In2O3(110) (bixbyite structure) covered by Ir(111) / ML-r2SCAN+rVV10 with HSE06 band edges / n-type barrier height 0.1 eV
orthorhombic Ag2MnSnSe4 (space group Pmn21) / ML-r2SCAN+rVV10 / mean κ_lat at 300 K with no phonon–isotope scattering (r2SCAN phonon BTE) 0.6 W m⁻¹ K⁻¹